# ML estimates for materials that may not exist (not first-principles results)

| formula | method | remark | conduction band discontinuity ΔEc (positive if higher in the second layer) [eV] |
|---|---|---|---|
| β-(Al0.625Ga0.375)2Se3/β-Ga2O3 interface, (−201) orientation, at the in-plane lattice constant of β-Al0.75In0.5Ga0.75O3 | an ML model of a dielectric-dependent hybrid with spin–orbit coupling | this method failed a lab check | -0.5 |
| β-(Al0.125Ga0.875)2O3/β-Ga2O3 interface, (010) orientation, at the in-plane lattice constant of β-Al1.25In0.25Ga0.5O3 | an ML model of a dielectric-dependent hybrid with spin–orbit coupling | this method failed a lab check | -0.3 |
| KNbO3/BaZr0.25Ti0.75O3 on SrTiO3(001) | an ML model of a dielectric-dependent hybrid with spin–orbit coupling | this method failed a lab check | 0.6 |
| PbSnO3/BaTiO3 on BaSnO3(001) | an ML model of a dielectric-dependent hybrid with spin–orbit coupling | this method failed a lab check | -0.2 |
| CaSnO3/BaZrO3 interface, (001) orientation, at the in-plane lattice constant of NdScO3 | an ML model of a dielectric-dependent hybrid with spin–orbit coupling | this method failed a lab check | 0.9 |
| SrSnO3/YInO3 on PbSnO3(001) | an ML model of a dielectric-dependent hybrid with spin–orbit coupling | this method failed a lab check | 1.3 |
| PbZr0.25Sn0.75O3/LaYO3 interface, (001) orientation, at the in-plane lattice constant of SrSnO3 | an ML model of a dielectric-dependent hybrid with spin–orbit coupling | this method failed a lab check | 2.9 |
| β-(In0.25Ga0.75)2O3/β-Al1.25In0.25Ga0.5O3 interface, (010) orientation, at the in-plane lattice constant of β-Ga2O3 | an ML model of a dielectric-dependent hybrid with spin–orbit coupling | this method failed a lab check | 1.3 |
| PbTiO3/LaAl0.25Lu0.75O3 on PbZr0.5Hf0.5O3(001) | an ML model of a dielectric-dependent hybrid with spin–orbit coupling | this method failed a lab check | 3.4 |
| AgNbO3/K0.5Na0.5Ta0.25Nb0.75O3 on KTa0.5Nb0.5O3(001) | an ML model of a dielectric-dependent hybrid with spin–orbit coupling | this method failed a lab check | 0.2 |
| KTaO3/AgTaO3 on Ba0.5Pb0.5HfO3(001) | an ML model of a dielectric-dependent hybrid with spin–orbit coupling | this method failed a lab check | 0.1 |
| PbHf0.75Ge0.25O3/SrSnO3 interface, (001) orientation, at the in-plane lattice constant of KTaO3 | an ML model of a dielectric-dependent hybrid with spin–orbit coupling | this method failed a lab check | 0.0 |
| BaTi0.5Ge0.5O3/Ba0.5Sr0.5TiO3 interface, (001) orientation, at the in-plane lattice constant of BaSnO3 | an ML model of a dielectric-dependent hybrid with spin–orbit coupling | this method failed a lab check | -0.6 |
| Ba0.5Pb0.5SnO3/SrSnO3 interface, (001) orientation, at the in-plane lattice constant of SrTiO3 | an ML model of a dielectric-dependent hybrid with spin–orbit coupling | this method failed a lab check | 0.6 |
| SrZr0.25Sn0.75O3/NaSbO3 interface, (001) orientation, at the in-plane lattice constant of PbHfO3 | an ML model of a dielectric-dependent hybrid with spin–orbit coupling | this method failed a lab check | -2.7 |
| La0.5Bi0.5LuO3/KTaO3 on Sr0.5Pb0.5ZrSe3(001) | an ML model of a dielectric-dependent hybrid with spin–orbit coupling | this method failed a lab check | -1.3 |
| Ba0.5Sr0.5HfO3/Ba0.5Pb0.5Hf0.75Ti0.25O3 on Sr0.5Pb0.5Zr0.75Ti0.25O3(001) | an ML model of a dielectric-dependent hybrid with spin–orbit coupling | this method failed a lab check | -1.3 |
| β-AlIn0.25Ga0.75O3/β-(In0.125Ga0.875)2O3 interface, (010) orientation, at the in-plane lattice constant of β-Al0.25Ga1.75O3 | an ML model of a dielectric-dependent hybrid with spin–orbit coupling | this method failed a lab check | -0.9 |
| β-Al0.25In0.25Ga1.5O3/β-(In0.125Ga0.875)2O3 interface, (010) orientation, at the in-plane lattice constant of β-Al0.5In0.25Ga1.25O3 | an ML model of a dielectric-dependent hybrid with spin–orbit coupling | this method failed a lab check | -0.2 |
| K0.5Na0.5Nb0.75Sb0.25O3/LaScO3 interface, (001) orientation, at the in-plane lattice constant of GdScO3 | an ML model of a dielectric-dependent hybrid with spin–orbit coupling | this method failed a lab check | 3.1 |
| Ba0.5Sr0.5TiO3/LaGaO3 interface, (001) orientation, at the in-plane lattice constant of SrTiO3 | an ML model of a dielectric-dependent hybrid with spin–orbit coupling | this method failed a lab check | 2.1 |
| β-Al0.5In0.25Ga1.25O3/β-Al1.25In0.5Ga0.25O3 interface, (010) orientation, at the in-plane lattice constant of β-Al0.5Ga1.5O3 | an ML model of a dielectric-dependent hybrid with spin–orbit coupling | this method failed a lab check | 0.1 |
| La0.5Bi0.5LuO3/BaHf0.75Ti0.25O3 on YLuO3(001) | an ML model of a dielectric-dependent hybrid with spin–orbit coupling | this method failed a lab check | -0.6 |
| LaGaO3/LaAl0.25Sc0.75O3 interface, (001) orientation, at the in-plane lattice constant of NaTaO3 | an ML model of a dielectric-dependent hybrid with spin–orbit coupling | this method failed a lab check | 0.7 |
| Sr0.5Pb0.5SnO3/SrSnO3 interface, (001) orientation, at the in-plane lattice constant of NaTaO3 | an ML model of a dielectric-dependent hybrid with spin–orbit coupling | this method failed a lab check | -0.1 |
| Sr0.5Pb0.5Zr0.25Ge0.75O3/SrHf0.75Ti0.25O3 interface, (001) orientation, at the in-plane lattice constant of PbHfO3 | an ML model of a dielectric-dependent hybrid with spin–orbit coupling | this method failed a lab check | 0.5 |
| β-Al0.5In0.25Ga1.25O3/β-AlGaO3 on β-In0.25Ga1.75O3(−201) | an ML model of a dielectric-dependent hybrid with spin–orbit coupling | this method failed a lab check | 0.5 |
| AgNbO3/Sr0.5Pb0.5Hf0.5Ti0.5O3 interface, (001) orientation, at the in-plane lattice constant of KNbO3 | an ML model of a dielectric-dependent hybrid with spin–orbit coupling | this method failed a lab check | 1.4 |
| β-Al0.25In0.5Ga1.25O3/β-AlIn0.25Ga0.75O3 interface, (−201) orientation, at the in-plane lattice constant of β-Ga2O3 | an ML model of a dielectric-dependent hybrid with spin–orbit coupling | this method failed a lab check | 0.7 |
| PbTiO3/YScO3 interface, (001) orientation, at the in-plane lattice constant of SrTiO3 | an ML model of a dielectric-dependent hybrid with spin–orbit coupling | this method failed a lab check | 3.3 |
| AgNbO3/SrHfO3 interface, (001) orientation, at the in-plane lattice constant of K0.5Ag0.5NbO3 | an ML model of a dielectric-dependent hybrid with spin–orbit coupling | this method failed a lab check | 2.9 |
| β-Al0.5In0.25Ga1.25O3/β-Al0.5In0.5GaO3 interface, (010) orientation, at the in-plane lattice constant of β-Al1.25In0.25Ga0.5O3 | an ML model of a dielectric-dependent hybrid with spin–orbit coupling | this method failed a lab check | -0.4 |